fwiw the ML-estimated transverse sound velocity of Re0.8As0.2 is 2.9 km·s⁻¹